Estimates from a network trained on simulations for real and hypothetical materials:

ML-DFT (r2SCAN) run on Ca2Pt4Zr5 (Fmmm) finished: highest plasma frequency = 2.94 eV